Estimates for ideal, clean interfaces

compound, method, remark, W_sep [J m-2]
film of ZrB₁₂(100) [Fm3̄m] on BN(110) [F4̄3m], ML-r2SCAN+rVV10, this method failed a lab check: work of separation, 1.8
film of B₁₃C₂(011̄2) [R3̄m] on V₂AlC(0001) [P6₃/mmc], ML-r2SCAN+rVV10, -, 6.6
Pbam Pb3O4(100) on P-3m1 Cs2PtC2(11-20), ML-r2SCAN+rVV10, -, 0.9
film of ZrRh₃(100) [Pm3̄m] on KCl(100) [Fm3̄m], ML-r2SCAN+rVV10, this method failed a lab check: work of separation, 0.5
film of Ca(110) [Fm3̄m] on B₆As(011̄2) [R3̄m], ML-r2SCAN+rVV10, this method failed a lab check: work of separation, 2.3
film of Hf₂Ge(112) [I4/mcm] on TbHg(110) [Pm3̄m], ML-r2SCAN+rVV10, -, 2.7
Fm-3m SrSe(100) on R-3c Ga2O3(10-11), ML-r2SCAN+rVV10, -, 1.4
film of Ni₃C(101̄4) [R3̄c] on BaAgP(101̄0) [P6₃/mmc], ML-r2SCAN+rVV10, this method failed a lab check: work of separation, 1.9
film of Ti₂AlN(0001) [P6₃/mmc] on NiGe(011) [Pnma], ML-r2SCAN+rVV10, -, 3.8
film of ZrW₂(111) [Fd3̄m] on SrSi₆N₈(010) [Imm2], ML-r2SCAN+rVV10, this method failed a lab check: work of separation, 3.3
P213 CoSi(100) on P42/mnm TiO2(110), ML-r2SCAN+rVV10, this method failed a lab check: work of separation, 1.2
film of MgPd(110) [Pm3̄m] on ZrO₂(100) [P4₂/nmc], ML-r2SCAN+rVV10, this method failed a lab check: work of separation, 1.3
film of MoSe₂(0001) [P6₃/mmc] on MoS₂(0001) [P6₃/mmc], ML-r2SCAN+rVV10, -, 0.4
film of CdP₂(010) [Pna2₁] on BiVO₄(010) [C2/c], ML-r2SCAN+rVV10, -, 0.7
film of In(101) [I4/mmm] on NbFeSb(110) [F4̄3m], ML-r2SCAN+rVV10, this method failed a lab check: work of separation, 1.9
film of TiH₂(112) [I4/mmm] on AlTaO₄(010) [Pbcn], ML-r2SCAN+rVV10, this method failed a lab check: work of separation, 1.7
Ag(001) on top of ZnAl₂O₄(001) (spinel structure), ML-r2SCAN+rVV10, this method failed a lab check: a work of adhesion's change between two substrates, 0.8
film of YMg(110) [Pm3̄m] on Al₂O₃(112̄3) [R3̄c], ML-r2SCAN+rVV10, this method failed a lab check: work of separation, 1.9
film of Cd(0001) [P6₃/mmc] on Nb₅N₆(0001) [P6₃/mcm], ML-r2SCAN+rVV10, -, 1.6
Pm-3m YMg(110) on Pm-3m SrTiO3(100), ML-r2SCAN+rVV10, this method failed a lab check: work of separation, 2
Pnma LaYO3(110) on Fm-3m GeTe(110), ML-r2SCAN+rVV10, -, 0.7
film of PrB₆(111) [Pm3̄m] on TiNiSn(110) [F4̄3m], ML-r2SCAN+rVV10, this method failed a lab check: work of separation, 2.3
film of HoTl(110) [Pm3̄m] on YSi₂(101̄0) [P6/mmm], ML-r2SCAN+rVV10, -, 1.8
film of Y₃Ge₄(001) [Cmcm] on Pd₃Te₂(110) [Cmcm], ML-r2SCAN+rVV10, -, 2.2